ML-r2SCAN meta-GGA predicts that PtZn₂Ti₃ (R3) has a plasma energy of 1.74 eV.

ML-r2SCAN meta-GGA predicts that Au₅La₅Ge (P6̄m2) has a plasma energy of 2.45 eV.

ML-r2SCAN meta-GGA predicts that Ru₅Ni₃ZrCa₂ (C2/m) has a plasma energy of 3.15 eV.

ML-r2SCAN meta-GGA gives AlMnCrW (I4/mmm) a plasma energy of 2.95 eV.